Estimates for ideal, clean interfaces

Im-3m Cr(111) on Fm-3m YH2(111) / ML-predicted r²SCAN+rVV10 / work of separation 1.88 J/m²
trigonal SiTe2 (01-11)/hexagonal Hf (10-11) junction / ML-predicted r²SCAN+rVV10 / work of separation 2.86 J/m²
I4/mmm Gd2BiO2(001) on Pm-3m SrMg(100) / ML-predicted r²SCAN+rVV10 / work of separation 2.05 J/m²
Pc Ag2ZnSiO4(010) on P42/nmc HfO2(100) / ML-predicted r²SCAN+rVV10 / work of separation 1.95 J/m²